Values estimated by a neural network (not simulated directly)

When the ZnₓCd₁₋ₓSe (x = 0.4375)/Zn₀.₉₃₇₅Cd₀.₀₆₂₅S₀.₁₂₅Se₀.₈₇₅ heterojunction, strained to In₀.₈₇₅Al₀.₁₂₅As (001) is calculated with ML-HSE06+SOC (remark: this method failed a lab check), the hole barrier from the first layer into the second is -0.2 eV.